orthorhombic Ti3Ru4La in No. 47
functional: ML-r2SCAN meta-GGA
interband part of Im ε(ω) at a photon energy of 0.5 eV: 32.0

tetragonal BaPt2Au3 in No. 122
functional: ML-r2SCAN meta-GGA
interband part of Im ε(ω) at a photon energy of 0.5 eV: 23.0

hexagonal NbPtZn in No. 189
functional: ML-r2SCAN meta-GGA
interband part of Im ε(ω) at a photon energy of 0.5 eV: 42.7

triclinic Sr2Hf2ThAl4Au in No. 2
functional: ML-r2SCAN meta-GGA
interband part of Im ε(ω) at a photon energy of 0.5 eV: 49

trigonal Li4FeCoN2 in No. 164
functional: ML-r2SCAN meta-GGA
interband part of Im ε(ω) at a photon energy of 0.5 eV: 14.6

orthorhombic Ba2AuIn5 in No. 63
functional: ML-r2SCAN meta-GGA
interband part of Im ε(ω) at a photon energy of 0.5 eV: 56

RhSiPt in P3m1
functional: ML-r2SCAN meta-GGA
interband part of Im ε(ω) at a photon energy of 0.5 eV: 18.9

hexagonal Ti6FeZn2 in No. 189
functional: ML-r2SCAN meta-GGA
interband part of Im ε(ω) at a photon energy of 0.5 eV: 72